Estimates, from a fitted model

# ML-estimated lattice constant a [nm]
Gd$_{3.9}$Sc$_{0.1}$I$_{6}$O (P6$_{3}$mc, #186), 0.92
Sr$_{0.931}$Mg$_{2.061}$Al$_{0.0072}$Si$_{0.0008}$ (P6$_{3}$/mmc, #194), 0.75